ML estimates for possibly hypothetical materials:

Calculations on Ti5MnRh4 (#123) with ML-DFT (r2SCAN) yield a reflectance at the dip of 49.4 %.
Calculations on NiRuPd (#44) with ML-DFT (r2SCAN) yield an absorption cross section per unit volume of a small sphere in water from 700 to 1350 nm of 1.84 μm²/μm³.
Calculations on Pt2As (#62) with ML-DFT (r2SCAN) yield a transverse sound velocity of 1.41 km/s.
With ML-DFT (r2SCAN), we obtain for a neutral Sc vacancy in Sc5Hf2N7 (Immm) (Sc-rich) a ΔM_net of -0.01 μ_B.
Calculations on LaSn2Zn4 (#136) with ML-DFT (r2SCAN) yield a solar absorptance α_s (opaque) of 35.8 %.
Calculations on Sr2RhGeGa4 (Amm2) with ML-DFT (r2SCAN) yield a volume of 21.8 Å3/atom.
Calculations on In2GaSbP2 (#122) with ML-r²SCAN+rVV10 and r²SCAN yield an elastic constant C66 of 33.5 GPa.
With ML-DFT (r2SCAN), we obtain for TiVB2Mo (#123) a largest principal value of ω_p of 4.55 eV.